Machine-learning estimates, not calculations

At the ML-estimated r2SCAN+rVV10 level, Pm-3m TaIr3(111) on Fm-3m LaSb(100) shows a work of interfacial separation of 2.5 J/m2.
According to ML-estimated r2SCAN+rVV10, the cubic TmIn₃(110)/orthorhombic Ag₃Sn(001) interface has a work of interfacial separation of 1.6 J/m2.